Machine-learning estimates, not calculations

Formula & Space group & Case & Functional & Result \\
\hline
monoclinic ZrO$_2$ & P2$_1$/c & (O$_{\mathrm{i}}$–N$_{\mathrm{i}}$) defect complex & ML-predicted HSE06 & binding energy of the complex (neutral pair from neutral constituents, positive = bound) 1.22 eV \\
wurtzite GaN & P63mc & Be on Ga's site next to interstitial Cl & ML-HSE06 & binding energy of the complex (Be$_{\mathrm{Ga}}$[0] + Cl$_{\mathrm{i}}$[+1] → (Be$_{\mathrm{Ga}}$-Cl$_{\mathrm{i}}$)[+1], positive = bound) 1.46 eV \\
α-quartz GeO$_2$ & - & (Li$_{\mathrm{i}}$–Cu$_{\mathrm{i}}$) defect complex & surrogate HSE06 & binding energy of the complex (neutral pair from neutral constituents, positive = bound) 2.88 eV \\
cubic Y$_2$O$_3$ & - & (Vac$_{\mathrm{O}}$–Nb$_{\mathrm{Y}}$) defect complex & surrogate HSE06 & binding energy of the complex (Nb$_{\mathrm{Y}}$[0] + Vac$_{\mathrm{O}}$[0] → (Nb$_{\mathrm{Y}}$-Vac$_{\mathrm{O}}$)[0], positive = bound) 0.49 eV \\
h-BN & - & (Sb$_{\mathrm{B}}$–Fe$_{\mathrm{B}}$) defect complex & surrogate HSE06 & binding energy of the complex (Fe$_{\mathrm{B}}$[0] + Sb$_{\mathrm{B}}$[+1] → (Fe$_{\mathrm{B}}$-Sb$_{\mathrm{B}}$)[+1], positive = bound) 1.39 eV \\
bixbyite In$_2$O$_3$ & Ia-3 & (Fe$_{\mathrm{In}}$–Be$_{\mathrm{In}}$) defect complex & ML-HSE06 & binding energy of the complex (Be$_{\mathrm{In}}$[+1] + Fe$_{\mathrm{In}}$[+1] → (Be$_{\mathrm{In}}$-Fe$_{\mathrm{In}}$)[+2], positive = bound) 0.22 eV \\
2H-WS$_2$ & P6$_3$/mmc & (Vac$_{\mathrm{S}}$–Zn$_{\mathrm{W}}$) defect complex & ML-estimated HSE06 & binding energy of the complex (neutral pair from neutral constituents, positive = bound) 1.31 eV \\
GaP & - & (Zn$_{\mathrm{Ga}}$–Si$_{\mathrm{P}}$) defect complex & ML-predicted HSE06 & binding energy of the complex (Si$_{\mathrm{P}}$[−1] + Zn$_{\mathrm{Ga}}$[−1] + 2 h⁺ → (Si$_{\mathrm{P}}$-Zn$_{\mathrm{Ga}}$)[0], positive = bound) 0.17 eV \\